Surrogate-model predictions (not calculations).

We ran ML-r²SCAN on a (0001)-oriented trigonal Al$_4$Co$_2$O$_9$ surface in P-3c1 and found that its surface energy is 1.96 J/m².
We ran ML-r²SCAN on a (10-1)-oriented monoclinic AuPt$_2$Pd$_5$ surface in C2/m and found that its surface energy is 1.65 J/m².
We ran ML-r²SCAN on a (10-1)-oriented monoclinic Li$_2$Sn(OH)$_6$·2H$_2$O surface in P2$_1$/c and found that its surface energy is 0.39 J/m².
We ran ML-r²SCAN on the (10-10) surface of ZrRu3B2 in P63/mmc and found that its surface energy is 2.55 J/m².
When the (100) face of orthorhombic sodium thiocyanate (NaSCN) in Pnma is calculated with ML-r2SCAN+rVV10, the surface energy is 0.22 J/m².
When a (12-1)-oriented triclinic PbNa$_3$CsO$_4$ surface in P-1 is calculated with ML-r²SCAN, the surface energy is 0.45 J/m².
When a (11-20)-oriented trigonal InMn$_8$Hf$_3$ surface in P3m1 is calculated with ML-r²SCAN, the surface energy is 1.87 J/m².
We ran ML-r2SCAN+rVV10 on a (021)-oriented monoclinic AlCs$_3$Se$_3$ surface in C2/c and found that its surface energy is 0.26 J/m².
We ran ML-r2SCAN+rVV10 on a (101)-oriented monoclinic SmKGeSe$_4$ surface in P2$_1$ and found that its surface energy is 0.38 J/m².
When a (10-11)-oriented rhombohedral Sc$_{12}$CdBa$_7$O$_{24}$Se$_2$ surface in R3m is calculated with ML-r²SCAN, the surface energy is 1.05 J/m².
We ran ML-r²SCAN on the (101) surface of Sr3La4YZn4Cu4 in Imm2 and found that its surface energy is 0.76 J/m².
We ran ML-r2SCAN+U on a (010)-oriented orthorhombic FeNdSe$_3$ surface in Immm and found that its surface energy is 0.35 J/m².
We ran ML-r2SCAN+rVV10 on a (100)-oriented tetragonal AlGe$_2$Bi surface in I-42d and found that its surface energy is 0.73 J/m².
We ran ML-r²SCAN on a (110)-oriented monoclinic ordered Na$_{1.5}$Li$_{0.5}$NpN$_3$ surface in C2/m and found that its surface energy is 0.71 J/m².
We ran ML-r²SCAN on a (3-2-12)-oriented rhombohedral TaTi$_7$Cu$_6$La$_2$O$_{24}$ surface in R-3 and found that its surface energy is 1.14 J/m².
When the (001) surface of Hf4Mg4SeN6 in I4mm is calculated with ML-r2SCAN+rVV10, the surface energy is 0.74 J/m².